ML-r2SCAN+rVV10 predicts that rhombohedral GeTe(11-20)/rhombohedral PrAlO<sub>3</sub>(01-12) has an interface dipole Δ of 2.3 eV.
ML-r2SCAN+rVV10 predicts that orthorhombic Te<sub>2</sub>SO<sub>7</sub>(010)/tetragonal PrSF(001) has an interface dipole Δ of -0.9 eV.
ML-r2SCAN+rVV10 predicts that defect chalcopyrite ZnAl<sub>2</sub>Te<sub>4</sub>(001)/monoclinic BiVO<sub>4</sub>(110) has an interface dipole Δ of 1.4 eV.
ML-r2SCAN+rVV10 gives tetragonal Nb<sub>4</sub>O<sub>5</sub>(100)/chalcopyrite AgAlTe<sub>2</sub>(110) an interface dipole Δ of -0.4 eV.
ML-r2SCAN+rVV10 gives orthorhombic PbO(100)/hexagonal MoTe<sub>2</sub>(0001), lattice match 2 an interface dipole Δ of -0.2 eV.
ML-r2SCAN+rVV10 gives Fm-3m SrO(100) on P4/nmm AgLaOS(001) an interface dipole Δ of -1.5 eV.
ML-r2SCAN+rVV10 gives R-3m CaCN2(01-12) on F-43m GaP(110) an interface dipole Δ of -2.1 eV.
ML-r2SCAN+rVV10 gives orthorhombic P(010)/orthorhombic CuSbS<sub>2</sub>(001), lattice match 2 an interface dipole Δ of -0.1 eV.